1. GaCuTeSe (Cc, no. 9), substitutional iron impurity at the copper site (Fe_Cu): ML-r2SCAN+rVV10 with HSE06 band edges (remark: further charges may be stable) (+1/0) CTL above the VBM 0.80 eV
2. Cu₃Y₃Sb₄ (I4̄3d, no. 220), substitutional zirconium impurity at the yttrium site (Zr_Y): ML-DD-RSH-CAM (remark: further charges may be stable) (+1/0) CTL above the VBM 0.54 eV
3. Au₂Se₃O₁₀ (Cmc2₁, no. 36), interstitial lithium atom (Liᵢ): ML-DD-RSH-CAM (remark: further charges may be stable) (+1/0) CTL above the VBM 3.13 eV
4. GaBa₂GeP (P2₁/m, no. 11), germanium on the gallium site (Ge_Ga): ML-hybrid DFT (HSE06) (remark: further charges may be stable) (+1/0) CTL above the VBM 0.29 eV
5. Lu₃O₄ (C2/c, no. 15), oxygen monovacancy (V_O): ML-r2SCAN with HSE06 band edges (remark: further charges may be stable) (+1/0) CTL above the VBM 0.82 eV
6. monoclinic double perovskite NbInSr₂O₆, substitutional chromium impurity at the niobium site (Cr_Nb): ML-r2SCAN with HSE06 band edges (remark: further charges may be stable) (+1/0) CTL above the VBM 1.52 eV
7. Zn2SeS (R3m), interstitial Se: ML-hybrid DFT (HSE06) (remark: further charges may be stable) (+1/0) CTL above the VBM 0.43 eV
8. Li₃BO₃ (lithium orthoborate) (P2₁/c, no. 14), substitutional nickel impurity at the lithium site (Ni_Li): ML-r2SCAN with HSE06 band edges (remark: further charges may be stable) (+1/0) CTL above the VBM 3.63 eV